A fitted model's guesses for possibly hypothetical materials (not calculations).

[ML-r2SCAN+rVV10] Ba5ScS6 (C2/m): ω_p = 2.06 eV
[ML-r2SCAN meta-GGA] Ga1 Nb2 Rh1 (P4/mmm): ω_p = 5.95 eV
[ML-r2SCAN meta-GGA] YIrPdGe2 (I-4m2): ω_p = 4.20 eV
[ML-r2SCAN meta-GGA] Ca1 Na1 Pd6 (P6_3/mmc): ω_p = 3.96 eV
[ML-r2SCAN meta-GGA] B8 Mn1 Sc2 Ta1 (P6/mmm): ω_p = 3.91 eV
[ML-r2SCAN meta-GGA] Ca11Mg9ZnSe3 (C2/m): ω_p = 2.77 eV
[ML-r2SCAN, from the Fermi surface] Dy1 Ni1 Sc1 (Pnma): mean intraband plasma frequency = 2.38 eV
[ML-r2SCAN+rVV10] La5 Os1 Te4 (I4/m): ω_p = 1.77 eV
[ML-r2SCAN, from the Fermi surface] EuGe6Ir2Rh (I4mm): mean intraband plasma frequency = 2.72 eV
[ML-r2SCAN meta-GGA] Cu1 Ni1 Si2 (P-4m2): ω_p = 6.55 eV
[ML-r2SCAN meta-GGA] Co1 Fe7 In1 Rh1 Sc3 Ti3 (P3m1): ω_p = 2.10 eV
[ML-r2SCAN meta-GGA] Cu1 Ni2 Sc5 (I4/mcm): ω_p = 2.14 eV